Predictions of a model fitted to DFT for known or invented materials (not simulated directly).

Calculations on BaMoP2O7 (P-1) with ML-r2SCAN+U yield an electron effective mass of 8.3 m_e.

Calculations on Sr2VP3Se2S6 (P2_1/m) with ML-r2SCAN meta-GGA yield an electron effective mass of 9.3 m_e.

Calculations on Na2Cr2HfS6 (C2/m) with ML-r2SCAN meta-GGA yield an electron effective mass of 1.88 m_e.

With ML-r2SCAN meta-GGA, we obtain for FrRbLa4O7 (P3m1) an electron effective mass of 0.75 m_e.

With ML-r2SCAN+U, we obtain for Na2AuVF7 (Pnma) an electron effective mass of 9.0 m_e.

With ML-r2SCAN meta-GGA, we obtain for SrMg(TiO3)2 (R-3) an electron effective mass of 6.0 m_e.

With ML-r2SCAN+U, we obtain for CuNiAlF6 (P-31c) an electron effective mass of 7.4 m_e.

Calculations on Er2SiO4Se (Cmce) with ML-r2SCAN meta-GGA yield an electron effective mass of 1.49 m_e.

With ML-r2SCAN meta-GGA, we obtain for Nb4SbAs2O17 (P-1) an electron effective mass of 2.38 m_e.

Calculations on BaMg2Ti3F18 (P2_1) with ML-r2SCAN meta-GGA yield an electron effective mass of 35 m_e.

Calculations on Pb2Lu5Ta17O54 (P1) with ML-r2SCAN meta-GGA yield an electron effective mass of 0.99 m_e.

With ML-r2SCAN, without spin-orbit coupling, over all directions, we obtain for Ga3InN4 (Cmc2_1) an electron effective mass of 0.152 m_e.